Estimates only: a machine-learned model predicted what each named method would give, and no value below is a calculation or measurement. Some random noise has been added.

Density functional theory with estimated HSE06 puts the cumulative binding energy for a single ZnPV defect in Si (remark: all defects neutral) at 3.5 eV.
Within the estimated HSE06 approximation, the trapping energy (energy released when the neutral cluster binds one more neutral interstitial) for a vacancy whose nearest neighbours include two Al in silicon after capturing interstitial Pt takes the value 3.98 eV.
For substitutional W on the Ge site with one Sb atom in place of a host Si atom as its nearest neighbour in SiGe, ordered as zinc blende (the real alloy is random), the estimated HSE06 defect binding energy (pair and separate parts all uncharged, positive means bound) is 1.0 eV.
In estimated HSE06, the sequential binding energy (energy with which the preformed neutral cluster holds one further neutral interstitial) associated with the Bi2V complex in Si (Fd-3m) after capturing interstitial H is 2.8 eV.
In estimated HSE06, the defect-pair binding energy associated with Fe at a site normally held by Ge and Pt substituting for Ge on neighbouring sites in germanium (remark: all defects neutral) is about 0.61 eV.
This section concerns a substitutional In atom as a nearest neighbour of the Nb-on-Ge substitution in Ge, whose pair dissociation energy (energy needed to split the neutral pair into isolated neutral defects) in estimated HSE06 is 0.36 eV.
Evaluating the total binding energy for a complex of one vacancy and one Sn and three Sb on adjoining lattice sites in Si (remark: all defects neutral) with estimated HSE06 gives 5.1 eV.
Checked the estimated HSE06 pairwise binding energy for Ge containing substitutional Al and substitutional Ba as nearest neighbours (remark: all defects neutral) and got 0.94 eV.
The defect binding energy (pair and separate parts all uncharged, positive means bound) obtained with estimated HSE06 for the O_i defect adjacent to a single Sb atom replacing Si in SiGe, ordered as zinc blende (the real alloy is random) is 0.49 eV.
For the InTeV complex in Si, estimated HSE06 gives the total association energy (energy released when the vacancy and all dopants come together, all species neutral) as 5.0 eV.
